Estimates, from a fitted model

Columns: ML-estimated Young's modulus [GPa]; ML-estimated volume per atom [Å³]; ML-estimated bulk modulus B [GPa]; ML-estimated Vickers hardness H_V [GPa]; ML-estimated Debye temperature [kelvins]
Fe2.7Ge1.3N0.86: 180 11.40 171 7.2 394
ReGe: 240 14.80 224 7.2 332
DyNb4Al8: 210 17.28 126 7.0 484
Ti0.5Zr0.5B2: 547 9.36 241 23.8 1042
Nb3Fe4: 230 13.86 212 12.5 421
Yb4Pd2N5: 170 13.41 167 8.6 322
Yb2Er2Lu2Pt6O21: 190 11.83 201 11.3 355
Ti0.74Hf0.26N (Fm-3m): 440 10.19 289 20.2 673